an ML model of the study of adsorption in HSE06+D4 (starting from r2SCAN's structures) gives CuV6Si5(010) surface (space group Cmmm, #65) a hydrogen adsorption energy E_ads at the HSE06-D4 level of -0.6 eV.

ML-RPBE gives Au2Zr4C3(10-1) surface (space group P1, #1) an E_ad of S using RPBE of -2.3 eV.

an ML model of the study of adsorption in HSE06 (starting from r2SCAN's structures) gives MgF2(111) surface (space group Fm-3m, #225) an oxygen adsorption energy calculated with the HSE06 hybrid functional of 3.5 eV.

ML-r2SCAN predicts that the (31-2) surface of Mo5C4 (space group C2/m) has a ΔE_H* (r2SCAN) of -0.5 eV.